ML-r2SCAN+rVV10 gives LiCa2IBr2ClF [P1] a heat of formation of -2.52 eV atom⁻¹.
ML-r2SCAN+U predicts that Fe$_{4}$Tl$_{3}$RbBr$_{6}$Cl$_{8}$ [P2$_{1}$/c] has a heat of formation of -1.15 eV atom⁻¹.
ML-r2SCAN+rVV10 with HSE06 band edges predicts that the Ti(0001)–single-layer α-In$_{2}$Se$_{3}$ (octahedral In down) interface (remark: this method failed a lab check) has a Φ$_{Bn}$ of 0.45 eV.
ML-r²SCAN predicts that amorphous Zr52Ti25Ni23 (remark: a learned potential made the glass) has a density ρ of 6.50 g/cm³.
ML-r²SCAN gives PtPd$_{7}$NiCu$_{7}$Sr$_{6}$ [P4mm] a plasma energy of 3.08 eV.
ML-r²SCAN gives a (11-20)-oriented Cu$_{3}$Co surface [P6$_{3}$/mmc] a work function φ of 4.57 eV.
ML-r²SCAN predicts that Na in Mo at 750 K has a free energy of grain boundary segregation of -1.13 eV.
ML-r²SCAN gives CuTa$_{4}$Ge [P4/mcc] a modulus of rigidity of 121 GPa.
ML-r²SCAN gives Cu$_{3}$Ti$_{4}$Ba$_{5}$Se$_{6}$O$_{28}$ [C2/c] (T = 300 K) a lattice thermal conductivity κ$_{l}$ in the absence of isotopic disorder of 1.47 W m⁻¹ K⁻¹.
ML-r2SCAN+rVV10 gives melt-quenched amorphous Si$_{0.4}$Se$_{0.6}$ (remark: a learned potential made the glass) a formation energy per atom (E$_{form}$) of -0.33 eV atom⁻¹.
ML-r2SCAN+rVV10 predicts that Fm-3m GeTe(111) on P-3m1 SrMg2Sb2(0001) (remark: this method failed a lab check) has an interface separation energy of 0.70 J/m^2.
ML-r²SCAN predicts that ScAl6Si4 [P-6m2] has a plasma energy of 4.87 eV.